Surrogate-model predictions

surrogate r2SCAN+rVV10 gives the hexagonal K<sub>3</sub>P (0001)/cubic ZrO<sub>2</sub> (111) interface a work of separation of 0.4 J/m².

surrogate r2SCAN+rVV10 gives the tetragonal TaO<sub>2</sub> (100)/trigonal SrGeTeO<sub>6</sub> (0001) interface (remark: this method failed a lab check: work of separation) a work of separation of 0.6 J/m².

surrogate r2SCAN+rVV10 gives the bcc V (110)/monoclinic Ga<sub>2</sub>O<sub>3</sub> (100) interface (remark: this method failed a lab check: work of separation) a work of separation of 2.7 J/m².

surrogate r2SCAN+rVV10 predicts that the orthorhombic PbZrO<sub>3</sub> (001)/defect chalcopyrite ZnIn<sub>2</sub>Te<sub>4</sub> (100) interface has a work of separation of 0.4 J/m².

surrogate r2SCAN+rVV10 gives Pmn21 Cu2CdSiSe4(010) on Pmn21 Ag3AsS4(010) a work of separation of 0.7 J/m².

surrogate r2SCAN+rVV10 gives the fcc Pd (110)/half-Heusler HoAuSn (110) interface (remark: this method failed a lab check: work of separation) a work of separation of 3.8 J/m².

surrogate r2SCAN+rVV10 gives the W (110)–Mo-terminated SrMoO<sub>3</sub> (001) (cubic perovskite structure) interface (remark: this method has passed no lab check, and failed one on pairs that react) a work of separation of 3.2 J/m².

surrogate r2SCAN+rVV10 gives the α2-Ti<sub>3</sub>Al (0001)/orthorhombic Zr<sub>3</sub>AlN (001) interface a work of separation of 3.4 J/m².

surrogate r2SCAN+rVV10 gives the cubic ScPt<sub>3</sub> (100)/rock-salt TbN (100) interface (remark: this method failed a lab check: work of separation) a work of separation of 2.4 J/m².

surrogate r2SCAN+rVV10 gives the monoclinic TaAs<sub>2</sub> (10-1)/hexagonal BeO (10-10) interface (remark: this method failed a lab check: work of separation) a work of separation of 0.4 J/m².

surrogate r2SCAN+rVV10 gives the rutile RuO<sub>2</sub> (100)/cubic CoSi (110) interface a work of separation of 3.4 J/m².

surrogate r2SCAN+rVV10 predicts that Fm-3m Mg2Sn(110) on R-3m TlBiTe2(10-14) has a work of separation of 0.9 J/m².

surrogate r2SCAN+rVV10 predicts that the hexagonal MnTe (10-10)/tetragonal PrOBr (001) interface has a work of separation of 0.2 J/m².

surrogate r2SCAN+rVV10 gives the Fe (110)–TiSi<sub>2</sub> (001) (C49 structure) interface (remark: this method has passed no lab check, and failed one on pairs that react) a work of separation of 4 J/m².

surrogate r2SCAN+rVV10 gives the Pd (001)–Nb<sub>2</sub>C (01−11) (anti-CdI2 structure) interface (remark: this method has passed no lab check, and failed one on pairs that react) a work of separation of 4.2 J/m².

surrogate r2SCAN+rVV10 predicts that the Au (001)–SiC (10−10) (4H structure) interface (remark: this method failed its lab check) has a work of separation of 2.6 J/m².